1. AuSn₄ (110)/tantalum(V) nitride (001) interface: ML-r2SCAN+rVV10 (remark: this method failed a lab check) W_sep 1.20 J m⁻²
2. scandium(III) selenide (001)/molybdenum disilicide (001) interface: ML-r2SCAN+rVV10 (remark: this method failed a lab check) W_sep 1.07 J m⁻²
3. ScAlN₂ (010) [wurtzite (10-10)]/selenium dioxide (100) interface: ML-r2SCAN+rVV10 (remark: this method failed a lab check) W_sep 1.53 J m⁻²
4. tetragonal barium titanate (110)/PbBi₂S₄ (001) interface: ML-r2SCAN+rVV10 (remark: this method failed a lab check) W_sep 0.85 J m⁻²
5. silver (110)/sodium bifluoride (011̄2) interface: ML-r2SCAN+rVV10 (remark: this method failed a lab check) W_sep 0.31 J m⁻²
6. Fd-3m Si(111) on R-3m PdCoO2(01-15): ML-r2SCAN+rVV10 (remark: this method failed a lab check) W_sep 3.24 J m⁻²
7. Ti₃AlN (110)/zirconium diboride (0001) interface: ML-r2SCAN+rVV10 (remark: this method failed a lab check) W_sep 6.33 J m⁻²
8. CuAl (001)/lutetium monosulfide (100) interface: ML-r2SCAN+rVV10 (remark: this method failed a lab check) W_sep 1.82 J m⁻²
9. hexagonal cadmium sulfide (112̄0)/vanadium nitride (100) interface: ML-r2SCAN+rVV10 (remark: this method failed a lab check) W_sep 0.70 J m⁻²
10. magnesium silicide (111)/CaCd₂P₂ (101̄1) interface: ML-r2SCAN+rVV10 (remark: this method failed a lab check) W_sep 0.88 J m⁻²
11. gallium(III) selenide (010)/lanthanum tantalate (100) interface: ML-r2SCAN+rVV10 (remark: this method failed a lab check) W_sep 0.91 J m⁻²
12. calcium sulfide (100)/neodymium (0001) interface: ML-r2SCAN+rVV10 (remark: this method failed a lab check) W_sep 1.13 J m⁻²
13. Fm-3m CsF(100) on C2/m HgCdO2(11-1): ML-r2SCAN+rVV10 (remark: this method failed a lab check) W_sep 0.45 J m⁻²
14. strontium telluride (100)/HoTl (110) interface: ML-r2SCAN+rVV10 (remark: this method failed a lab check) W_sep 0.78 J m⁻²
15. palladium tetrafluoride (100)/KDyS₂ (0001) interface: ML-r2SCAN+rVV10 (remark: this method failed a lab check) W_sep 1.36 J m⁻²
16. YZn (111)/dinickel silicide (100) interface: ML-r2SCAN+rVV10 (remark: this method failed a lab check) W_sep 3.79 J m⁻²
17. I41md TaP(101) on P63/mmc BN(0001): ML-r2SCAN+rVV10 (remark: this method failed a lab check) W_sep 0.38 J m⁻²
18. copper(I) bromide (110)/barium magnesium niobate (011̄1) interface, fit 3: ML-r2SCAN+rVV10 (remark: this method failed a lab check) W_sep 0.61 J m⁻²
19. Nb₃Pt (110)/praseodymium oxyselenide (0001) interface: ML-r2SCAN+rVV10 (remark: this method failed a lab check) W_sep 2.26 J m⁻²
20. P4/nmm CaHI(001) on Immm LiC(011): ML-r2SCAN+rVV10 (remark: this method failed a lab check) W_sep 0.19 J m⁻²
21. YbIn (100)/LiZn (111) interface: ML-r2SCAN+rVV10 (remark: this method failed a lab check) W_sep 1.70 J m⁻²
22. copper (111)/copper indium diselenide (110) interface: ML-r2SCAN+rVV10 (remark: this method failed a lab check) W_sep 1.39 J m⁻²
23. I4/mcm W2B(101) on P42/mnm TiO2(110): ML-r2SCAN+rVV10 (remark: this method failed a lab check) W_sep 1.97 J m⁻²
24. Pm-3m ZrRh3(100) on I-42d ZnSnP2(100): ML-r2SCAN+rVV10 (remark: this method failed a lab check) W_sep 3.61 J m⁻²